Within ML-r2SCAN with HSE06's shift, amorphous Zr61La39 oxide (remark: a learned potential made the glass; this method failed a lab check) is found to have a predicted Tauc gap of 5.20 eV.
Within ML-r2SCAN with HSE06's shift, melt-quenched amorphous Sn<sub>0.43</sub>Te<sub>0.57</sub> (remark: a learned potential made the glass; this method failed a lab check) is found to have a predicted Tauc gap of 0.46 eV.